| Crystal | Symmetry | Case | Theory | Remark | Result |
|---|---|---|---|---|---|
| FrCo2F6 | Imma | - | ML-HSE | - | estimated bandgap 1.3 eV |
| TiSb4 | P4/mcc | (332) surface | ML-r²SCAN | - | WF 4.5 eV |
| In0.375Ga0.625As/In0.4375Ga0.5625As on GaAs0.25Sb0.75(001) | - | - | ML-HSE06+SOC | this method failed a lab check | band offset VBM(In0.375Ga0.625As) − VBM(In0.4375Ga0.5625As) 0.0 eV |
| tetragonal TiMn4Pd15 | P4/mmm | - | ML-r²SCAN | - | estimated bandgap 0.0 eV |